Estimates, from a fitted model

# ML-estimated E_g [eV]; ML-estimated θ_D [K]; ML-estimated bulk modulus K [gigapascals]
CsV2I3O13 2.27 247 29.9
Ba3Sc1.8Ga0.2MoO9 2.85 474 142
GaSiSe3 [P-31m] 2.11 211 37.6
thulium chromium selenide (TmCrSe3) [Pnma] 0.64 259 74
AlSeF 3.72 322 43.1
AgAs3C4 2.44 191 24.2
AgAlBr4 4.56 121 12.5
Na4Ni0.1Zn0.9N2 1.31 376 46.5
thallium sodium manganese oxide (TlNaMnO2) 1.95 254 54
cesium tin mercury selenide (Cs2SnHgSe4) 2.14 126 16.9
Ba3Dy1.94Gd0.06P4S16 [Pbcn] 3.32 241 34.0
Cd3(SI)2 2.61 153 28.3
Cs2Sn3Sb1.9Y0.1S10 2.24 188 21.2
Cs2Se8Br 1.90 132 12.7
Li2Ca2Mg2C2N6 3.94 492 70
LiH4CAsO3 4.89 303 17.1